Surrogate-model predictions

When Fe in place of one Hf atom paired with a N_O substitution in monoclinic HfO2 in P21/c is calculated with ML-predicted HSE06 (remark: shallow levels aren't counted), the -2/-3 level, VBM-referenced is 3.87 eV.